Machine-learning estimates for possibly hypothetical materials (not calculations).

[ML-r2SCAN meta-GGA] Sr3ScW2O9 [P-3m1]: ε_2^inter(3 eV) = 0.312
[ML-r2SCAN meta-GGA] Zr5Ta40Nb6Au4 [Pmm2]: ε_2^inter(3 eV) = 16.2